Machine-learning estimates, not calculations

crystal & theory & remark & work of separation [J/m²] \\
\hline
α-Pt2Si(100) on top of pyrite-type RuSe2(100) & ML-predicted r²SCAN+rVV10 & this method failed a lab check: work of separation & 1.75 \\
orthorhombic LaInO3(100) on top of tetragonal AgInS2(110) & ML-predicted r²SCAN+rVV10 & - & 1.1 \\
Fm-3m LaTe(100) on Pm-3m SrTiO3(100) & ML-predicted r²SCAN+rVV10 & this method failed a lab check: work of separation & 1.24 \\
orthorhombic Sr2Nb2O7(010) on top of cubic K2PtCl6(110) & ML-predicted r²SCAN+rVV10 & - & 0.29 \\
Fm-3m ThN(100) on I-42d MgGeP2(100) & ML-predicted r²SCAN+rVV10 & this method failed a lab check: work of separation & 1.83 \\
tetragonal CoPt(001) on top of L12 HfIr3(111) & ML-predicted r²SCAN+rVV10 & - & 4.75 \\
orthorhombic Ag3PSe4(010) on top of rhombohedral RbHoS2(0001) & ML-predicted r²SCAN+rVV10 & - & 0.31 \\
cubic Ge(100) on top of orthorhombic CoAsS(010) & ML-predicted r²SCAN+rVV10 & - & 1.69 \\